Compound, Symmetry, Method, Estimated bandgap [eV]
ordered Ba3Sb0.5P1.5, "P21/m, No. 11", ML-r²SCAN, 0.85